Machine-learning estimates, not calculations

Task: estimate the ML-estimated r²SCAN+rVV10 result for Fm-3m PbTe(100) on P-3m1 HfS2(0001).
Answer: work of separation 0.35 J/m²

Task: estimate the ML-estimated r²SCAN+rVV10 result for a film of hexagonal tantalum diboride (10-12) on tetragonal titanium trialuminide (001).
Answer: work of separation 3.82 J/m²